{"formula": "Cd0.0625Mg0.9375Se0.6875Te0.3125/Zn0.625Mg0.375Se0.5625Te0.4375 on InP(001)", "xc": "ML-HSE06 + SOC", "remark": "this method failed a lab check", "conduction band offset of Zn0.625Mg0.375Se0.5625Te0.4375 with respect to Cd0.0625Mg0.9375Se0.6875Te0.3125 [eV]": -0.09}
{"formula": "Cr3Ga on ZnS(001)", "xc": "ML-r2SCAN meta-GGA", "interface energy [J/m²]": 1.58}
{"formula": "Y-Fe-K compound YFe2K", "sg": "Pmma", "xc": "ML-r2SCAN meta-GGA", "plasma frequency [eV]": 2.32}
{"formula": "ScNiSi contact to diamond(001)", "xc": "ML-r2SCAN meta-GGA", "interface energy [J/m²]": 3.73}
{"formula": "La3Ni2Si2N3", "sg": "I4/mmm", "case": "neutral N vacancy (V_{N}), nitrogen-rich environment", "xc": "ML-DFT (PBEsol)", "formation enthalpy [eV]": 2.50}
{"formula": "Cs2CuTaSe4", "sg": "P4/nbm", "case": "(310) surface", "xc": "ML-r2SCAN meta-GGA", "surface formation energy [J/m²]": 0.17}
{"formula": "C3H10AsI3N", "sg": "P4mm", "xc": "ML-r²SCAN+rVV10", "conduction-band effective mass [m_0]": 0.88}
{"formula": "melt-quenched amorphous 71SiO2·21.3In2O3·7.7Na2O", "xc": "ML-r²SCAN with HSE06's shift", "remark": "a learned potential made the glass; this method failed a lab check", "predicted Tauc gap [eV]": 4.03}
{"formula": "magnesium chromium vanadium oxide Mg32CrV7O40", "sg": "P2/m", "case": "(1 0 2) face", "xc": "ML-r2SCAN meta-GGA", "IP [eV]": 2.06}
{"formula": "film of crystalline Ni3W on a-SiO2", "xc": "ML-r2SCAN meta-GGA", "remark": "a learned potential made the glass; this method failed a lab check", "WF_eff [eV]": 4.45}
{"formula": "melt-quenched amorphous 46Ga2O3·54MgO", "xc": "ML-r²SCAN with HSE06's shift", "remark": "a learned potential made the glass; this method failed a lab check", "predicted Tauc gap [eV]": 3.52}
{"formula": "MoSi2N4 monolayer on a NiAl(110) electrode", "xc": "ML-r²SCAN+rVV10", "unrelaxed interfacial cleavage energy [J/m²]": 0.33}
{"formula": "CsHoBr4", "sg": "C2/c", "case": "(010) surface", "xc": "ML-r²SCAN+rVV10", "remark": "4f levels left out", "IP [eV]": 6.70}
{"formula": "Ni2AlSi", "sg": "P63/mmc", "case": "(10-12) surface", "xc": "ML-r2SCAN meta-GGA", "electron work function [eV]": 4.58}
{"formula": "Mo2S3O3", "sg": "C2221", "xc": "ML-r²SCANh", "static dielectric constant ε_0": 8.3}
{"formula": "Be4In3Hg2Te6P3", "sg": "P1", "xc": "ML-HSE06+D3", "predicted band gap [eV]": 1.75}
{"formula": "Au2SSe2", "sg": "Cmc21", "xc": "ML-r²SCAN and r²SCAN+rVV10", "static dielectric constant ε_0": 11.6}
{"formula": "Si3Bi4(0001) slab", "sg": "R-3m", "xc": "ML-r2SCAN meta-GGA", "electron work function [eV]": 4.03}
{"formula": "melt-quenched amorphous Si0.95Ta0.05O0.45N1.05", "xc": "ML-r²SCAN with HSE06's shift", "remark": "a learned potential made the glass; this method failed a lab check", "predicted Tauc gap [eV]": 3.94}
{"formula": "Ir(001)/PbO(001)", "xc": "ML-r²SCAN+rVV10 with HSE06 band edges", "E_c − E_F at the interface [eV]": 0.89}
{"formula": "Li-Nb compound LiNb6", "sg": "R-3", "case": "(11-20) face", "xc": "ML-r2SCAN meta-GGA", "surface formation energy [J/m²]": 2.00}
{"formula": "Mg5Ga2 contact to GaP(001)", "xc": "ML-r²SCAN with HSE06 band edges", "remark": "this method failed a lab check", "E_c − E_F at the interface [eV]": 1.08}
{"formula": "CdNiSi2O6", "sg": "C2/c", "case": "neutral Ni vacancy, Ni-rich", "xc": "ML-r²SCAN+U", "formation enthalpy [eV]": 5.81}
{"formula": "HfSn contact to c-BN(001)", "xc": "ML-r2SCAN meta-GGA", "interface energy [J/m²]": 2.41}
{"formula": "I41/amd HfSiO4(110) on I-42d CuAlSe2(110)", "xc": "ML-r²SCAN+rVV10", "remark": "this method failed a lab check", "ideal work of separation (W_sep) [J/m²]": 0.76}
{"formula": "potassium barium bismuth oxide K3BaBi4O12", "sg": "Im-3m", "xc": "ML-r²SCAN+rVV10", "predicted band gap [eV]": 0.00}
{"formula": "P-6m2 WN(0001) on R-3m NaErS2(10-14)", "xc": "ML-r²SCAN+rVV10 with HSE06 band edges", "remark": "this method failed a lab check; 4f levels left out", "E_c − E_F at the interface [eV]": 0.54}
{"formula": "melt-quenched amorphous Si0.76La0.24O1.321N0.373", "xc": "ML-r²SCAN+rVV10", "remark": "a learned potential made the glass", "energy of formation from the elements [eV/atom]": -2.72}
{"formula": "zirconium carbide Zr3C", "sg": "R-3m", "case": "(0001) face", "xc": "ML-r2SCAN meta-GGA", "surface formation energy [J/m²]": 1.62}
{"formula": "InGaAs (68.75% In)–In0.1875Al0.8125As0.6875Sb0.3125 heterointerface, pseudomorphic on In0.75Al0.25As(001)", "xc": "ML-HSE06 + SOC", "remark": "this method failed a lab check", "valence band offset of In0.6875Ga0.3125As with respect to In0.1875Al0.8125As0.6875Sb0.3125 [eV]": 0.05}
{"formula": "CaY6Mn3AlAu10", "sg": "P1", "xc": "ML-r2SCAN meta-GGA", "plasma frequency [eV]": 2.76}
{"formula": "lanthanum terbium hafnium oxide La3TbHf4O14", "sg": "P21/m", "xc": "ML-DD-RSH-CAM", "remark": "4f levels left out", "predicted band gap [eV]": 7.06}